Rough figures, taken from calculations and perturbed at random.

Question: For a pair made of a Cd-on-Ga substitution and a Cd-on-Ga substitution in gallium nitride (GaN), what is the (−/2−) charge transition level above the VBM in approximate HSE06 hybrid DFT? Answer: about 1.53 eV.
Turning to H migration by the interstitial mechanism in Y2O3 (Ia-3, bixbyite, charge -1) (remark: The lowest form's or the saddle's largest moves, in the smaller cell and then in HSE06, add up to over 0.8 Å, so HSE06's value is less sure), the approximate HSE06 hybrid DFT Em (3D) amounts to about 1.6 eV.
Within approximate HSE06 hybrid DFT, the binding energy Eb (neutral pair from neutral constituents, positive = bound) for N on C's site next to Sn on C's site in C (Fd-3m) comes to 1.6 eV.
Checked the approximate r2SCAN meta-GGA unrelaxed W_sep for largely disordered Y3Nb on an a-Al2O3 substrate (remark: a learned potential made the glass) and got about 4.22 J/m².
The short answer is that the approximate HSE06 hybrid DFT binding energy Eb (neutral pair from neutral constituents, positive = bound) for a pair made of a Mg-on-Ga substitution and a Zn-on-Ga substitution in gallium phosphide (GaP) is -0.5 eV.
The predicted (2+/+) charge transition level above the VBM for an oxygen divacancy in monoclinic HfO2 (P2_1/c, #14), using approximate HSE06 hybrid DFT, is about 3.59 eV.
Estimated binding energy Eb (neutral pair from neutral constituents, positive = bound) for a pair made of an Al-on-Sc substitution and a Zr-on-Sc substitution in C-type Sc2O3 (approximate HSE06 hybrid DFT): about 0.28 eV.
The approximate r2SCAN meta-GGA value of the grain boundary segregation free energy for Be in Al at 700 K is -0.4 eV.
[approximate HSE06 hybrid DFT] The binding energy Eb (neutral pair from neutral constituents, positive = bound) for a pair made of an In-on-Zn substitution and a missing O atom in zinc oxide (ZnO) is about 0.49 eV.
At the approximate r²SCAN+rVV10 level, the unrelaxed work of adhesion for Pd(110)/single-layer α-In2Se3 (tetrahedral In down) is 1.6 J/m².
The short answer is that the approximate r2SCAN meta-GGA grain boundary segregation free energy for Mn dissolved in Ti at 400 K is about -0.11 eV.
With exchange and correlation described by approximate r2SCAN meta-GGA, the grain boundary segregation free energy for F dissolved in Cu at 450 K is about -1.05 eV.
